Estimated by a model fitted to DFT

Crystal	Functional	Remark	W_sep [J/m^2]
Pnnm CrB4(001) on P-62m TaN(10-10)	ML-estimated r2SCAN+rVV10	-	4.18
P-3m1 Hf2N2S(01-11) on Cmc21 Y3GaO6(110)	ML-estimated r2SCAN+rVV10	-	1.15
orthorhombic Cu2SnTe3(101)/rhombohedral SnSb2Te4(0001) interface	ML-estimated r2SCAN+rVV10	this method failed a lab check: work of separation	0.39
Pm-3m Ti3AlN(100) on P63/mmc Cd(10-11)	ML-estimated r2SCAN+rVV10	-	2.09
tetragonal TiAl(110)/cubic LaAlO3(110) interface	ML-estimated r2SCAN+rVV10	this method failed a lab check: work of separation	1.56
tetragonal HfO2(100)/tetragonal SrO2(001) interface	ML-estimated r2SCAN+rVV10	-	1.37
orthorhombic Ni2Ge(101)/hexagonal Y5Ge3(0001) interface	ML-estimated r2SCAN+rVV10	-	2.92
cubic SrPd2(111)/cubic LaZn(111) interface	ML-estimated r2SCAN+rVV10	-	2.45
Cmcm ScGe(111) on P-3m1 La2O2S(0001)	ML-estimated r2SCAN+rVV10	this method failed a lab check: work of separation	1.01
Mg(0001) on LiTaO3(10−10) (lithium niobate structure)	ML-estimated r2SCAN+rVV10	this method failed a lab check: a work of adhesion's change between two substrates	1.16
bcc Nb(110)/rhombohedral GaF3(01-12) interface	ML-estimated r2SCAN+rVV10	this method failed a lab check: work of separation	2.03
tetragonal Ti4O5(001)/cubic MgPd(100) interface	ML-estimated r2SCAN+rVV10	-	2.15
P63/mmc NiSb(10-11) on R-3m Bi2Se3(0001)	ML-estimated r2SCAN+rVV10	this method failed a lab check: work of separation	0.93
Pa-3 CuS2(110) on Pm-3m RuAl(110)	ML-estimated r2SCAN+rVV10	-	3.32
orthorhombic TaVO5(100)/trigonal CaMg2Sb2(10-11) interface	ML-estimated r2SCAN+rVV10	-	0.5
AgMg(110) on Sr-ended SrSnO3(010) (orthorhombic perovskite structure)	ML-estimated r2SCAN+rVV10	this method failed a lab check: a work of adhesion's change between two substrates	1.04
P63/mmc NiSb(10-10) on P-3m1 HfS2(0001)	ML-estimated r2SCAN+rVV10	this method failed a lab check: work of separation	0.29
Fm-3m ScB12(111) on Pmc21 AlGaN2(010) [wurtzite (10-10)]	ML-estimated r2SCAN+rVV10	this method failed a lab check: work of separation	3
Tl(0001) on WSi2(001) (molybdenum disilicide structure)	ML-estimated r2SCAN+rVV10	this method has passed no lab check, and failed one on pairs that react	1.52
Pm-3m BaNbO3(100) on Pnma Ru2Si(001)	ML-estimated r2SCAN+rVV10	-	2.69
cubic ZrMo2(111)/bcc Ta(110) interface	ML-estimated r2SCAN+rVV10	-	5.7
TaN(10-10) [P-6m2]/fcc Ni(110) interface	ML-estimated r2SCAN+rVV10	-	2.78
Ibam Ba2ZnBi2(110) on P42/mnm TiO2(110)	ML-estimated r2SCAN+rVV10	-	0.83
Sb(0001) on N-terminated Ti3AlN(001)	ML-estimated r2SCAN+rVV10	this method has passed no lab check, and failed one on pairs that react	1.87